Rough figures, taken from calculations and perturbed at random.

The φ_Bn for YAg on GaN(0001) (remark: this method failed its lab check), according to approximate r²SCAN with HSE06 band edges, is about -0.1 eV.
Turning to cubic InAs(110) with an α-V3S(100) overlayer (remark: this method failed a lab check: a barrier's change between two metals on one substrate), the approximate r²SCAN+rVV10 with HSE06 band edges φ_Bn amounts to -0.50 eV.
As for P63/mmc Ti3Al(0001) on Pnma LaRhO3(110) (remark: this method failed a lab check: a barrier's change between two metals on one substrate), the φ_Bn with approximate r²SCAN+rVV10 with HSE06 band edges comes out at 0.0 eV.
We report the approximate r²SCAN+rVV10 with HSE06 band edges φ_Bn for hexagonal MgTe(10-10) with a tetragonal TiSb2(110) overlayer (remark: this method failed a lab check: a barrier's change between two metals on one substrate) as about 1.64 eV.
